Rough figures, taken from calculations and perturbed at random.

With the approximate HSE06 hybrid DFT functional, the binding energy of the complex for Ti_Al[+] + Y_Al[0] → (Ti_Al–Y_Al)[+] (positive if bound) for Y substituting for Al complexed with Ti substituting for Al in aluminum nitride works out to about 0.0 eV.
Note on the N-on-As or N-on-P substitutional defect at the interface of In0.5Ga0.5P on (001) GaAs (areal density 1.56 × 10¹⁴ cm⁻²): segregation energy from bulk GaAs with approximate HSE06 hybrid DFT is about -0.2 eV.
With approximate PBE0, the trap level Et − Ev (3+/2+) for Ti substituting for Mg complexed with B substituting for Mg in magnesium oxide (remark: B_Mg–Ti_Mg can rearrange into a lower defect) is about 3.57 eV.
The approximate r2SCAN+rVV10 with HSE06 band edges result for the VBO (MoS2 − PtTe2) of the 2D heterostructure PtTe2/MoS2 (remark: this method failed a lab check: barrier for holes) is -1.84 eV.
Q: What is the approximate HSE06 with spin–orbit coupling VBO (In0.75Ga0.25As − In0.875Al0.125As) for the In0.75Ga0.25As/In0.875Al0.125As interface grown on GaSb(001)? A: 0.1 eV.
Note that the approximate r2SCAN meta-GGA binding energy of the complex for Al_Hf[−] + N_O[0] → (Al_Hf–N_O)[−] (positive if bound) for Al on Hf's site next to N on O's site in HfO2 (Pca21) is about 0.27 eV.
Evaluating the E_seg,min for Tl in W at 900 K with approximate r2SCAN meta-GGA gives -2.4 eV.
The segregation energy from bulk Si0.25Ge0.75 for N substituting for Ge or Si at the interface of Ge grown on Si0.25Ge0.75(001) (areal density 1.59 × 10¹⁴ cm⁻²) (remark: another sort of site lies lower; the alloy is an ordered stand-in), according to approximate HSE06 hybrid DFT, is about 0.0 eV.
Density functional theory with approximate HSE06 with spin–orbit coupling puts the VBO (In0.875Ga0.125As0.5625P0.4375 − InP) for the In0.875Ga0.125As0.5625P0.4375/InP interface grown on InP(001) at 0.29 eV.
For a-Zr0.50Si0.50/Si (contact sample 3, dopant: P_Si, plane 1, site 1, NN: 4 Si), approximate r2SCAN (VASP, relaxed) gives the segregation energy relative to the bulk as about -0.8 eV.
The short answer is that the approximate r2SCAN+rVV10 with HSE06 band edges VBO (BN − Se) for trigonal Se(10-10) with a hexagonal BN(0001) overlayer is -1.74 eV.
For Ge substituting for Ga complexed with Be substituting for Ga in monoclinic gallium oxide, the binding energy of the complex for Be_Ga[−] + Ge_Ga[+] → (Be_Ga–Ge_Ga)[0] (positive if bound) expected from approximate r2SCAN meta-GGA is 0.3 eV.
Result for the 2D heterostructure Mo0.5W0.5Te2/PtSeS, approximate r2SCAN+rVV10 with HSE06 band edges level, CBO (Mo0.5W0.5Te2 − PtSeS): about 0.30 eV.
Entry for Sr on Hf's site next to Y on Hf's site in HfZrO4 (Pc, an ordered alloy): approximate PBE0 binding energy of the complex for Sr_Hf[2−] + Y_Hf[−] → (Sr_Hf–Y_Hf)[3−] (positive if bound) = about -0.08 eV.
